# Predictions of a model fitted to DFT

When the (001) surface plane of Fe$_{5}$Ga$_{2}$Al (space group No. 12) is calculated with ML-r2SCAN meta-GGA, the surface energy σ is 1.72 J/m2.

We ran ML-r2SCAN meta-GGA on Bi$_{3}$SbTe$_{6}$ (space group No. 8) and found that its electronic part of the relative permittivity (ε$_{el}$) is 27.0.

When a film of delafossite PtCoO$_{2}$(01$\bar{1}$2) on cubic CoCr$_{2}$O$_{4}$(110) is calculated with ML-r2SCAN+rVV10 (remark: this method failed a lab check), the interfacial work of separation is 1.79 J/m2.

When the (101) surface of Ba3In2(NbO4)4 (space group P1) (from the bulk band edges) is calculated with ML-r2SCAN meta-GGA, the IP is 6.12 eV.

We ran ML-r2SCAN meta-GGA on a neutral O vacancy in Ag3Ti3O8 (space group P4332) (O-rich) and found that its formation energy is 1.08 eV.

We ran ML-r2SCAN with HSE06 band edges on ZrAs on β-Ga$_{2}$O$_{3}$(100) (remark: this method failed a lab check) and found that its Schottky barrier height for electrons is 0.14 eV.

We ran ML-HSE06 hybrid DFT on Cu(C$_{5}$H$_{3}$Bi$_{2}$N$_{2}$)(N$_{3}$) (space group No. 15) and found that its predicted electronic band gap is 2.87 eV.

When the (121) surface plane of CaPt$_{2}$ (space group No. 74) is calculated with ML-r2SCAN meta-GGA, the surface energy σ is 1.36 J/m2.

We ran ML-r2SCAN+rVV10 on the (001) surface of Ba5Zr4S13 (space group I4/mmm) (from the bulk band edges) and found that its IP is 4.40 eV.

When the (100) surface of CuZnAuSnS4 (space group I-4) is calculated with ML-r2SCAN+rVV10, the surface energy σ is 0.61 J/m2.

When HfSiO$_{4}$ covered by largely disordered LuZr is calculated with ML-r2SCAN meta-GGA (remark: a learned potential made the glass), the unrelaxed work of separation is 3.75 J/m2.

We ran ML-r2SCAN meta-GGA on the (102) surface plane of CaTi$_{2}$N$_{3}$ (space group No. 70) and found that its work function is 2.32 eV.

We ran ML-r2SCAN meta-GGA on amorphous HfSiZnO$_{x}$ (Hf:Si:Zn = 42:33:25) (remark: a learned potential made the glass) and found that its static dielectric constant ε$_{0}$ is 11.6.

When a 4H-SiC channel with an Al$_{0.9}$La$_{0.1}$O$_{0.91}$N$_{0.39}$ dielectric is calculated with ML-r2SCAN with hybrid band edges (remark: a learned potential made the glass; this method failed a lab check), the barrier height for electrons going from 4H-SiC to Al$_{0.9}$La$_{0.1}$O$_{0.91}$N$_{0.39}$ is 0.73 eV.

We ran an ML model of a learned potential on amorphous Sb36As8S42Se14 and found that its dens. is 4.30 g/cm³.

We ran ML-r2SCAN meta-GGA on Sc$_{3}$PdCu$_{2}$ (space group No. 164) and found that its ΔE$_{f}$ is -0.48 eV/atom.

When the (20$\bar{1}$) surface plane of Ce$_{2}$Hf$_{3}$Al$_{10}$O$_{25}$ (space group No. 8) is calculated with ML-r2SCAN meta-GGA, the IP is 7.32 eV.

When ScZnAg (space group No. 186) is calculated with ML-HSE06 hybrid DFT, the predicted electronic band gap is 0.00 eV.

We ran ML-r2SCAN+rVV10 on amorphous Si61Ti22Al17 oxide (remark: a learned potential made the glass) and found that its dens. is 2.56 g/cm³.

We ran an ML model of a learned potential on amorphous Ga–Si–S (42 at.% Ga, 21 at.% Si and 37 at.% S) and found that its dens. is 3.43 g/cm³.

When BaCr$_{2}$BiMo$_{2}$O$_{12}$ (space group No. 12) is calculated with ML-r2SCAN+U, the predicted electronic band gap is 0.56 eV.

When the (11$\bar{2}$0) surface plane of tellurium dioxide (TeO$_{2}$) (space group No. 161) (from the bulk band edges) is calculated with ML-r2SCAN meta-GGA, the IP is 6.37 eV.

We ran ML-r2SCAN+U+rVV10 on the (010) surface of Na2CuW2O8 (space group P-1) and found that its surface energy σ is 0.60 J/m2.

We ran ML-r2SCAN+rVV10 on amorphous Al78Si16Cu6 oxide (remark: a learned potential made the glass) and found that its modulus of elasticity is 140 GPa.

We ran ML-r2SCAN+rVV10 on potassium thioarsenate (K$_{3}$AsS$_{4}$) (space group No. 62) and found that its incompressibility is 20.6 GPa.

When MgZrN$_{2}$ (space group No. 194) is calculated with ML-r2SCAN+rVV10, the directionally averaged lattice thermal conductivity κ$_{l}$ at 300 K for a monoisotopic composition (Peierls–Boltzmann equation, r2SCAN) is 18.9 W/(m·K).

When cubic Ca(110)/chalcopyrite AgAlTe$_{2}$(101) is calculated with ML-r2SCAN+rVV10 with HSE06 band edges (remark: this method failed a lab check), the Schottky barrier height for electrons is 0.49 eV.

We ran ML-r2SCAN meta-GGA on ZrO$_{2}$ covered by Mo$_{3}$Tl (remark: a learned potential made the glass; this method failed a lab check) and found that its effective work function is 4.08 eV.

We ran an ML model of a dielectric-dependent hybrid + SOC on the PbZr$_{0.75}$Ti$_{0.25}$O$_{3}$/KTa$_{0.25}$Nb$_{0.75}$O$_{3}$ heterojunction, (001) orientation, at the in-plane lattice constant of PbZr$_{0.75}$Ti$_{0.25}$O$_{3}$ (remark: this method failed a lab check) and found that its barrier height for electrons going from PbZr$_{0.75}$Ti$_{0.25}$O$_{3}$ to KTa$_{0.25}$Nb$_{0.75}$O$_{3}$ is -1.07 eV.

When Pm-3n Mo3Si(111) on R-3m Ba3Nb2O8(01-15) is calculated with ML-r2SCAN+rVV10 with HSE06 band edges (remark: this method failed a lab check), the Schottky barrier height for electrons is 1.64 eV.

We ran ML-RPBE on the (001) surface of TlP (space group P21/m) and found that its surface energy σ is 0.03 J/m2.

When a Mn antisite on the Na site in NaMn(SeO$_{4}$)$_{2}$ (space group No. 12) is calculated with ML-DD-RSH-CAM (remark: further charges may be stable), the transition level ε(-1/0) measured from the VBM is 5.05 eV.